Learned estimates of DFT results for possibly hypothetical materials.

Calculations on WFeB amorphous alloy (atomic ratio W:Fe:B = 55:21:24) with ML-r2SCAN (remark: a learned potential made the glass) yield a formation energy of 0.17 eV/atom. Calculations on TaCaWB amorphous alloy (atomic ratio Ta:Ca:W:B = 32:27:23:18) with ML-r2SCAN (remark: a learned potential made the glass) yield a formation energy of 0.24 eV/atom.